{"formula": "Cu₈TiGe₇O₈N₈", "sg": "Cm, monoclinic", "xc": "ML-r2SCANh", "high-frequency dielectric constant": 4.79}
{"formula": "LiGdTe₂", "sg": "R3̄m, rhombohedral", "xc": "ML-DFT-r2SCAN", "clamped-ion permittivity ε∞ computed with the r2SCAN functional": 7.74}
{"formula": "BaV₂SiO₈", "sg": "P3̄, trigonal", "xc": "ML-DFT-r2SCAN", "clamped-ion permittivity ε∞ computed with the r2SCAN functional": 3.56}
{"formula": "Ba₂ZrHfN₄", "sg": "P4mm, tetragonal", "xc": "ML-DFT-HSE06", "high-frequency dielectric constant": 6.20}
{"formula": "ScSiGaO₅", "sg": "P3₁21, trigonal", "xc": "ML-DFT-HSE06", "high-frequency dielectric constant": 3.18}
{"formula": "La₄Al₂SnBi₂Se₁₄", "sg": "Cm, monoclinic", "xc": "ML-DFT-r2SCAN", "high-frequency dielectric constant": 8.4}
{"formula": "NaPr₂PtBr₆", "sg": "P2₁/c, monoclinic", "xc": "ML-r2SCAN and HSE06", "high-frequency dielectric constant": 4.52}
{"formula": "NaBiSiTe4", "sg": "P21/c", "xc": "ML-r2SCAN and r2SCAN+rVV10", "high-frequency dielectric constant": 10.3}
{"formula": "As₂O₅", "sg": "P4/n, tetragonal", "xc": "ML-r2SCAN+U", "high-frequency dielectric constant": 3.51}
{"formula": "Ag(NH₃)₂F·2NH₃", "sg": "Pnna, orthorhombic", "xc": "ML-r2SCAN+rVV10 and HSE06", "high-frequency dielectric constant": 2.48}
{"formula": "CsVAg4Se4S", "sg": "Imm2", "xc": "ML-DFT-r2SCAN", "clamped-ion permittivity ε∞ computed with the r2SCAN functional": 7.29}
{"formula": "KFeO₂", "sg": "R3̄m, rhombohedral", "xc": "ML-DFT-HSE06", "high-frequency dielectric constant": 4.16}
{"formula": "Cr₂Ta₂O₁₁", "sg": "R3̄m, rhombohedral", "xc": "ML-DFT-HSE06", "high-frequency dielectric constant": 4.28}
{"formula": "Er₁₅Ti₂Al₁₃O₄₆", "sg": "C2/c, monoclinic", "xc": "ML-DFT-HSE06", "high-frequency dielectric constant": 3.72}
{"formula": "ScGaAl2O6", "sg": "C2/c", "xc": "ML-DFT-r2SCAN", "high-frequency dielectric constant": 3.46}
{"formula": "Ca₂Ga₂O₅", "sg": "Ima2, orthorhombic", "xc": "ML-DFT-r2SCAN", "high-frequency dielectric constant": 3.61}
{"formula": "orthorhombic antiperovskite Ba₃GeO", "xc": "ML-r2SCAN and r2SCAN+rVV10", "high-frequency dielectric constant": 13.5}
{"formula": "TiAtBr", "sg": "Cm", "xc": "ML-DFT-r2SCAN", "high-frequency dielectric constant": 5.39}
{"formula": "RbFe(SeO₄)₂·H₂O", "sg": "P2₁/m, monoclinic", "xc": "ML-r2SCAN+U and HSE06", "high-frequency dielectric constant": 2.83}
{"formula": "LaWN₃", "sg": "C2/c, monoclinic", "xc": "ML-DFT-r2SCAN", "clamped-ion permittivity ε∞ computed with the r2SCAN functional": 6.41}
{"formula": "CrVS₃", "sg": "P2₁/m, monoclinic", "xc": "ML-r2SCAN and PBEsol+U", "high-frequency dielectric constant": 14.3}
{"formula": "Fr₂ZnSi₂Ag₂O₇", "sg": "R3̄, rhombohedral", "xc": "ML-DFT-r2SCAN", "high-frequency dielectric constant": 3.27}
{"formula": "KSr₉V₃CoP₂O₂₃", "sg": "P1̄, triclinic", "xc": "ML-r2SCAN+U and HSE06", "high-frequency dielectric constant": 3.50}
{"formula": "BaAu₂SiSe₄", "sg": "I222, orthorhombic", "xc": "ML-DFT-r2SCAN", "high-frequency dielectric constant": 6.78}
{"formula": "Cd(IO3)2", "sg": "P21", "xc": "ML-DFT-r2SCAN", "high-frequency dielectric constant": 3.81}
{"formula": "La₄Ti₄O₁₂NF", "sg": "F4̄3m, cubic", "xc": "ML-r2SCAN+U and HSE06", "high-frequency dielectric constant": 5.13}
{"formula": "Ca2BiVO6", "sg": "P21/c", "xc": "ML-DFT-HSE06", "high-frequency dielectric constant": 4.86}
{"formula": "YMo₂CrO₉", "sg": "Aem2, orthorhombic", "xc": "ML-DFT-r2SCAN", "high-frequency dielectric constant": 3.91}
{"formula": "N2O5", "sg": "Pmmn", "xc": "ML-r2SCAN and r2SCAN+rVV10", "high-frequency dielectric constant": 2.62}
{"formula": "Ba₃Al₃N₅", "sg": "P1, triclinic", "xc": "ML-DFT-r2SCAN", "clamped-ion permittivity ε∞ computed with the r2SCAN functional": 5.61}
{"formula": "Sr2CdAs2", "sg": "Cmc21", "xc": "ML-DFT-HSE06", "high-frequency dielectric constant": 8.6}
{"formula": "Ba9Zn3Sb4O28", "sg": "P-4n2", "xc": "ML-PBEsol+U", "high-frequency dielectric constant": 4.54}